Formula, Symmetry, Case, Method, Remark, Result
Sr23AgW7TcO48, P-1, (010) surface, ML-r²SCAN, -, valence band maximum below the vacuum level 3.39 eV
LiCoO₂(101̄4) (R3̄m) covered by Pt₃Si(110) (C2/m), -, -, ML-r2SCAN+rVV10, this method failed a lab check, ideal work of separation 1.90 J m⁻²
K₂Ge(OH)₆, "R3̄, #148", -, ML-r²SCAN, -, predicted energy gap 5.10 eV
amorphous SiO₂/HfO₂ stack with an oxide layer whose cations are 50% lanthanum and 50% sodium at a combined areal density of 10.9×10¹⁴ cm⁻², -, -, ML-r²SCAN, a learned potential made the glass; this method failed a lab check; the HfO2 is largely crystalline, threshold voltage shift ΔVth -1.200 V
NaTc₃B₂, "P6/mmm, #191", -, ML-r²SCAN, -, incompressibility 184 GPa
LaIrGa₂, "P2₁/c, #14", "La hopping between interstitial positions, path: the easiest", ML-HSE06 on a learned potential's paths, -, migration energy ΔEm 0.73 eV
RhSe₂FZn, "P1̄, #2", -, ML-r2SCAN+rVV10, -, formation energy per atom -1.04 eV per atom
Zn₂B₆O₁₁, "P1̄, #2", -, ML-r2SCAN+rVV10, -, static dielectric constant κ 7.0
PbHfO₃/Y₀.₅La₀.₅ScO₃ on a (001) PbSn₀.₅Ti₀.₅O₃ substrate, -, -, an ML model of a dielectric-dependent hybrid with spin–orbit coupling, this method failed a lab check, ΔEc (La₀.₅Y₀.₅ScO₃ relative to PbHfO₃) 2.10 eV
ScRuB4, Pbam, (100) surface, ML-r²SCAN, -, workfunction 4.53 eV
SrCaCdGeO₅, "P1̄, #2", -, ML-HSE06, -, predicted energy gap 3.75 eV
K₂ZnBr₃Cl, "C2/c, #15", -, ML-r2SCAN+rVV10, -, predicted energy gap 4.44 eV
In₂Ge₂O₇(110) (C2/m)/Cu₃VS₄(100) (P4̄3m) interface, -, -, ML-r2SCAN+rVV10 with HSE06 band edges, -, ΔEv (In₂Ge₂O₇ relative to Cu₃VS₄) -2.78 eV
La₄Hf₃O₁₂, "P1, #1", -, ML-r²SCAN, -, incompressibility 147 GPa
Mg₂Pd₅Tl, "Im3̄m, #229", -, ML-r²SCAN, -, incompressibility 125 GPa
Li₃RuO₇, "Cmc2₁, #36", "pair of Li_Ru and Ru_Li antisite defects, charge: 0", ML-r²SCAN, -, energy required to interchange two atoms on nearby lattice sites 2.00 eV
BaCd₂O₃, "P3̄m1, #164", -, ML-r²SCAN, -, static dielectric constant κ 26.5
LiMgAlTeO₆, "R3, #146", -, ML-r²SCAN, -, optical dielectric constant calculated with r2SCAN 3.38
CrB2, P6/mmm, -, ML-r²SCAN, -, bulk resistivity at room temperature 17.4 uOhm cm
NbNi₃Se₅, "Cm, #8", -, ML-r²SCAN, -, formation energy per atom -0.53 eV per atom
Na₂ZrTe₃, "C2/m, #12", -, ML-r²SCAN, -, optical dielectric constant calculated with r2SCAN 8.7
RbAgO(110) (I4/mmm)/AlInN₂(110) (Pmc2₁) [wurtzite (10-10)] interface, -, -, ML-r2SCAN+rVV10 with HSE06 band edges, -, ΔEv (RbAgO relative to AlInN₂) -1.05 eV
Mg₁₄CuZnO₁₆, "Pmmm, #47", -, ML-HSE06, -, electronic contribution to the dielectric constant 3.20
Na₂Se(111) (Fm3̄m) covered by Mo(110) (Im3̄m), -, -, ML-r2SCAN+rVV10, this method failed a lab check, ideal work of separation 0.67 J m⁻²